ML-r²SCAN predicts that Be4MnSe4Te in Imm2, No. 44 (T/K = 300) has a lattice thermal conductivity without isotope scattering of 25 W/(m·K).
ML-r²SCAN predicts that the Va_N (q = 0) defect in Zr4SiN2 in Cmcm, No. 63 (N-rich limit) has an E_form of 3.9 eV.
ML-r2SCAN+rVV10 gives amorphous Hf79Sc21 oxide (remark: a learned potential made the glass) a tensile modulus of 149 GPa.
ML-r2SCAN+rVV10 gives 1L phosphorene on a Fe(110) electrode an unrelaxed W_sep of 3.9 J/m².
ML-r²SCAN predicts that RbCaScBr6 in P-31c, No. 163 has a K_0 of 14 GPa.
ML-r2SCAN+U, with HSE06's ε∞ predicts that PbCo(PO4)2 in C2/m has a static relative permittivity of 17.
ML-r2SCAN+rVV10 with HSE06 band edges gives C2/m ZnV2O6(10-1) on F-43m InP(110), fit 2 a valence band offset E_v(film) − E_v(substrate) of -2.3 eV.
ML-r2SCAN+rVV10 gives bilayer CaCl2O4 (remark: this method failed a lab check) a separation work of 0.31 J/m².
ML-GGA-PBEsol predicts that BaAl3Si(001) surface in P4/mmm, No. 123 has a work function of 1.8 eV.
ML-r²SCAN predicts that amorphous Mg18Ti13.1La9.8O59 (remark: a learned potential made the glass) has a static dielectric constant ε_0 of 19.
ML-r2SCAN+rVV10 gives amorphous Hf18.9Nb7.4Si5.8O67.9 (remark: a learned potential made the glass) a density ρ of 6.8 g/cc.
ML-r2SCAN+rVV10 with HSE06 band edges predicts that trigonal SiO2(10-10) grown on tetragonal CuGaS2(101) has a valence band offset E_v(film) − E_v(substrate) of -3.6 eV.
ML-r2SCAN+rVV10 gives Rb3YCl6(101) surface in C2/c, No. 15 an ionization potential of 6.7 eV.
ML-r2SCAN+rVV10 with HSE06 band edges predicts that the interface between Pt(111) and Y2Si2O7(110) has an electron barrier height of 3.3 eV.
ML-r²SCAN gives InGa2Se4 in Imm2 an estimated electronic band gap of 1.8 eV.
ML-r²SCAN predicts that Zn2TiGeN4 in I-4, No. 82 has a r2SCAN-calculated ε_inf of 6.5.
ML-r²SCAN gives CaZn2N2 in Pbcm, No. 57 (temperature: 300) a direction-averaged phonon thermal conductivity of the isotopically pure crystal at room temperature from the Boltzmann transport equation with r2SCAN of 5 W/(m·K).
ML-r²SCAN gives Ti2B2C in R-3m, No. 166 a formation enthalpy of -1.0 eV/atom.
ML-r²SCAN gives NaCa3Ti4O8(010) surface in Immm, No. 71 a ΔE_O* (r2SCAN) of -2.2 eV.
ML-r2SCAN with HSE06 band edges gives the WIr/Si(111) metal-semiconductor junction, with segregated Li (remark: this method failed a lab check) an electron barrier height of 0.6 eV.
ML-r²SCAN gives GdY3Al12Zn4Fe4(114) surface in I4mm, No. 107 a work function of 4.1 eV.
ML-GGA-PBEsol predicts that CaTa12Se3S2 in P-3, No. 147 has a formation enthalpy of -0.6 eV/atom.
ML-r2SCAN+rVV10 with HSE06 band edges predicts that the tetragonal YSi2(001)/layered hexagonal MgMoN2(10-12) interface (remark: this method failed a lab check) has an electron barrier height of 1.0 eV.
ML-r2SCAN+rVV10 with HSE06 band edges gives 1L WSe2 on a Cu(110) electrode (remark: this method failed a lab check) an electron barrier height of 0.6 eV.
ML-r²SCAN gives Ca2Cu9Au in Pmmm, No. 47 a K_0 of 105 GPa.
ML-GGA-PBEsol gives Mo2CoB2 in Immm, No. 71 a K_0 of 332 GPa.
ML-r²SCAN gives Ca3Y4Sc2Te12 in P2/m a K_0 of 34 GPa.
ML-HSE gives the Va_O defect in BaSn(AsO4)2 in P-3m1, No. 164 (remark: further charges may be stable) a (+1/0) defect level above the top of the valence band of 1.8 eV.
ML-r²SCAN predicts that Pr8GaSnIr3Rh3 in P21/m, No. 11 has a K_0 of 80 GPa.
ML-HSE06 with spin–orbit coupling predicts that GaAs0.3125Sb0.6875/In0.1875Ga0.8125As0.375Sb0.625 on InP(001) (remark: this method failed a lab check) has a conduction band offset E_c(second layer) − E_c(first layer) of -0.1 eV.
ML-r2SCAN+rVV10 with HSE06 band edges predicts that P63/mmc YCuO2(10-10) on Fd-3m Ge(110) has a valence band offset E_v(film) − E_v(substrate) of -1.9 eV.
ML-r²SCAN gives LaYW2C3(22-1) surface in Cm, No. 8 a surface energy γ of 1.7 J/m².